Properties predicted by machine learning (not first-principles results).

We ran ML-r2SCAN+rVV10 on glassy In21.3Ga8.4Zn5.6Sn4.8O59.8 (remark: a learned potential made the glass) and found that its formation energy is -1.80 eV/atom. We ran ML-r2SCAN+rVV10 on glassy Ta20W5.7La2.9O71.4 (remark: a learned potential made the glass) and found that its formation energy is -2.92 eV/atom. We ran ML-r2SCAN+rVV10 on glassy Y17.8Ti10.9Si7.6O63.7 (remark: a learned potential made the glass) and found that its formation energy is -3.55 eV/atom. When amorphous Fe59Pb41 oxide is calculated with ML-r2SCAN+rVV10 (remark: a learned potential made the glass), the formation energy is -1.71 eV/atom.